Learned estimates of DFT results for real and hypothetical materials (not first-principles results)

Th3ZrO8 [R-3m, #166], at a temperature of 300 K by ML-DFT-r2SCAN => lattice thermal conductivity κ_pure of isotopically pure material 9 W m⁻¹ K⁻¹
CdGa3SnP5 [Cm], temperature: 300 by ML-DFT-r2SCAN => average LTC at 300 K excluding isotope scattering, from r2SCAN Boltzmann transport calculations 27 W m⁻¹ K⁻¹
α-ZrNBr, at a temperature of 300 K by ML-r²SCAN+rVV10 => lattice thermal conductivity κ_pure of isotopically pure material 9 W m⁻¹ K⁻¹
MoO(OH) [Pmn21, #31], at a temperature of 300 K by ML-r²SCAN+U => lattice thermal conductivity κ_pure of isotopically pure material 33 W m⁻¹ K⁻¹